Approximate values from a learned model

(101) Ga1 O9 V3 surface [P2$_{1}$/m] by ML-r2SCAN -> IP 8.39 eV